Fm-3m YSb(100) on R-3m YOF(0001) / ML-r²SCAN+rVV10 (remark: this method failed a lab check) / separation work 0.54 J/m^2
BaO(100)/WC(10-10) / ML-r²SCAN+rVV10 (remark: this method failed a lab check) / separation work 0.71 J/m^2